Rough figures, taken from calculations and perturbed at random

| Compound | Space group | System | Functional | Result |
|---|---|---|---|---|
| monoclinic HfO2 | - | first-neighbour pair formed by one Nb atom in place of a host Hf atom and the Sn_Hf substitutional defect | approximate HSE06 | transition level for -2/-3 relative to the VBM 5.01 eV |
| diamond cubic Si | Fd-3m | P on the Si sublattice with the Ni interstitial as its nearest neighbour | approximate HSE06 | energy gain upon P_Si(+1) + Ni_i(0) + e⁻ → P_Si–Ni_i(0) -0.14 eV |